SrRh2Al10 (space group Cmcm) by ML-DFT (r2SCAN) → G 75 GPa
amorphous Si0.75Al0.22Ge0.03Ox by ML-r2SCAN+rVV10 (remark: a learned potential made the glass) → energy of formation -2.95 eV per atom
Cd8Te6Se3 (space group I-43m) by ML-hybrid DFT (HSE06) → estimated band gap 1.33 eV
Zn2AsP3O8 (space group P-1) by ML-DFT (r2SCAN) → valence-band hole effective mass 3.3 m_e
CaSe2 (space group Pnma) by ML-r2SCAN+rVV10 → E_f -1.46 eV per atom
ZnRa2F6 (space group P21/c) by ML-DFT (r2SCAN) → high-frequency dielectric constant ε∞ 2.44
barium fluorogermanate (space group Fm-3m) by ML-DFT (r2SCAN) → average electron effective mass 0.67 m_e
Al2GeO5 (space group R-3m) by ML-DFT (r2SCAN) → valence-band hole effective mass 2.74 m_e
LaY2GaC (space group P4/mmm) by ML-PBEsol + SOC → electrical resistivity at 300 K 87 μΩ·cm
Cr4Hf5GeO18 (space group P-1) by ML-HSE06, on the structure from r2SCAN+U → high-frequency dielectric constant ε∞ 4.58
ZnBe2Te3 (space group Cc) by ML-DFT (r2SCAN) → high-frequency dielectric constant ε∞ 7.22
Be5Au on Si(111) by ML-r2SCAN with HSE06 band edges (remark: this method failed a lab check) → n-SBH 0.64 eV
V3Ge2O8 (space group Pc), T = 300 K by ML-r2SCAN+U → isotopically pure lattice thermal conductivity 14.1 W m-1 K-1
Ti4BeN2 (space group Cmcm), (130) surface by an ML model of the study of adsorption in HSE06+D4 (starting from r2SCAN's structures) → H adsorption energy (HSE06+D4) -1.50 eV
amorphous Ge21Sb22Se38S19 by an ML model of a learned potential → mass per unit volume 4.43 g/cm^3
Ca2As2S6(100) surface (space group P21/c), from the bulk band edges by ML-hybrid DFT (HSE06) → ionization potential 6.44 eV
tetragonal InGaP2(100) [zincblende (110)]/tetragonal Sm2O2Te(103) heterointerface by ML-r2SCAN+rVV10 with HSE06 band edges (remark: 4f levels left out) → valence band offset ΔEv (positive if lower in Sm2O2Te) 0.11 eV
Ca2IrTaO6 (space group Fm-3m) by ML-DFT (r2SCAN) → static εr 22.5
LaScO3/LaSc0.75Al0.25O3 heterojunction on a (001) Ba0.5Pb0.5TiO3 substrate by an ML model of a dielectric-dependent hybrid + SOC (remark: this method failed a lab check) → conduction band offset ΔEc (positive if lower in LaScO3) 0.06 eV
Pt4CuBe2(001) surface (space group I4/mmm) by ML-DFT (r2SCAN) → workfunction 5.20 eV
Pd3Ta on amorphous Al2O3 by ML-DFT (r2SCAN) (remark: a learned potential made the glass) → unrelaxed work of separation 1.30 J m⁻²
Sb(01-12)–1L GaTe interface by ML-r2SCAN+rVV10 with HSE06 band edges (remark: this method failed a lab check) → n-SBH 0.65 eV
Nb8Au(301) surface (space group I4/mmm) by ML-DFT (r2SCAN) → workfunction 4.48 eV
largely disordered PtTi/Al2O3 stack, with 2 O/nm² at the interface by ML-DFT (r2SCAN) (remark: a learned potential made the glass) → unrelaxed work of separation 3.34 J m⁻²
MnTi/HfO2 stack by ML-DFT (r2SCAN) (remark: a learned potential made the glass) → unrelaxed work of separation 3.62 J m⁻²
Fr3PdH5 (space group P4/mbm) by ML-r2SCAN, quasi-harmonic to first order → r²SCAN orientation-averaged coefficient of linear thermal expansion at room temperature 27.3 ppm/K
Dy6Co2Mg (space group Immm), (100) surface by ML-DFT (r2SCAN) → workfunction 2.86 eV
IrO2(110)–1L WSSe (Se side down) interface by ML-r2SCAN+rVV10 with HSE06 band edges (remark: this method failed a lab check) → n-SBH 1.92 eV
TaMo3 (space group P3m1) by ML-r2SCAN, quasi-harmonic to first order → r²SCAN orientation-averaged coefficient of linear thermal expansion at room temperature 5.3 ppm/K
Bi6IrO12(0001) surface (space group R-3) by ML-r2SCAN+rVV10 → ionization potential 5.25 eV
cubic Gd2O3(110)/cubic InP(110) heterointerface, fit 3 by ML-r2SCAN+rVV10 with HSE06 band edges (remark: 4f levels left out) → valence band offset ΔEv (positive if lower in InP) -1.91 eV
Cs2AlTi2BO8 (space group I-42d) by ML-DFT (r2SCAN) → estimated band gap 4.64 eV